At the ML-r2SCAN+rVV10 level, glassy 60.1TiO₂-26.6Ta₂O₅-13.3Al₂O₃ (mol%) (remark: a learned potential made the glass) shows a Young's modulus of 108 GPa.

According to ML-r2SCAN+rVV10, amorphous Hf70La30 oxynitride with 41% N (remark: a learned potential made the glass) has a formation energy of -2.88 eV/atom.

At the ML-r2SCAN+rVV10 level, Fm-3m BaF2(110) on Pna21 BeSiN2(100) (remark: this method failed a lab check) shows a work of separation of 1.30 J/m².

According to ML-r2SCAN and r2SCAN+rVV10, NpH₂Br (R3̄m, rhombohedral) has a static dielectric constant of 11.5.

According to ML-DFT-r2SCAN, vanadium monotelluride (VTe) (P6₃/mmc, hexagonal) (at a temperature of 300 K) has an isotopically pure lattice thermal conductivity of 15.4 W/(m K).

According to ML-r2SCAN+rVV10, Sr₂MgAl₂Si₃N₈ (P1̄, triclinic) has a bulk modulus of 161 GPa.

According to ML-r2SCAN with HSE06 band edges, a RhSn₂ contact to Si(110), with Er segregated at the interface (remark: this method failed a lab check; 4f levels left out) has an electron barrier of 0.50 eV.

According to ML-r2SCAN with HSE06's shift, amorphous Si64Zn28Cu8 oxide (remark: a learned potential made the glass; this method failed a lab check) has an estimated Tauc gap of 4.50 eV.

According to ML-DFT-r2SCAN, Li₃CuFe₄As₄ (Pmm2, orthorhombic) has a bulk modulus of 64 GPa.

At the ML-DFT-r2SCAN level, Co₂NiPt₈ (C2/m, monoclinic) shows an estimated band gap of 0.00 eV.

According to ML-DFT-r2SCAN, Al₃Sc on top of amorphous Al₂O₃ (remark: a learned potential made the glass) has a unrelaxed work of separation of 1.79 J/m².

According to ML-DFT-r2SCAN, a neutral missing platinum atom (VPt) in Fr₂PtH₆ (Fm3̄m, cubic) (Pt-rich) has a formation energy of 3.56 eV.

At the ML-DFT-r2SCAN level, ordered ZnSe₀.₅Te₀.₅ (I4̄2d, tetragonal) (at a temperature of 300 K) shows an isotopically pure lattice thermal conductivity of 12.6 W/(m K).

According to ML-DFT-r2SCAN, Ta₅Ge₃B (P6₃/mcm, hexagonal) has a shear modulus of 124 GPa.

At the ML-r2SCAN+rVV10 level, NpBr₃Au (Pmma, orthorhombic) shows a mean electron effective mass of 8.7 electron masses.

According to ML-DFT-HSE06, a (112̄0)-oriented surface of LaAgBeP₂ (P3m1, trigonal) (from the bulk band edges) has an ionization potential of 4.01 eV.

According to ML-DFT-r2SCAN, CaBi₄S₈ (Pmn2₁, orthorhombic) has a hole mass of 1.13 m_e.

According to ML-r2SCAN+rVV10 with HSE06 band edges, the cubic CoAl(110)/monoclinic In₆S₇(100) contact (remark: this method failed a lab check) has an electron barrier of 0.15 eV.

At the ML-r2SCAN+rVV10 level, C12H12N10NiO4S2 (P-1) shows a hole mass of 9.2 m_e.

According to ML-DFT-r2SCAN, Sr₂Ca₂Zr₃Sn₃O₁₆ (R3m, rhombohedral) has a hole mass of 2.46 m_e.

According to ML-r2SCAN+rVV10, Co(0001) deposited on rock salt-structured LiCl(110) (remark: this method failed a lab check) has a work of separation of 0.62 J/m².

According to ML-DFT-r2SCAN, Y₂ScSr₃ (P4/mmm, tetragonal) has a plasma frequency of 1.84 eV.

According to ML-DFT-r2SCAN, a (101)-oriented surface of HfPtNi (P4/nmm, tetragonal) has a surface energy of 2.02 J/m².

At the ML-r2SCAN+rVV10 level, a neutral missing bismuth atom (VBi) in La₃SiBi₅ (P6₃/mcm, hexagonal) (Bi-rich) shows a formation energy of 0.70 eV.